Estimated by a model fitted to DFT

ceria (CeO2) (Fm-3m), Al-on-Ce substitution in the first coordination shell of Sc at a site normally held by Ce
functional: ML-HSE06
remark: shallow levels aren't counted
thermodynamic 0/-2 level above the valence band: 1.22 eV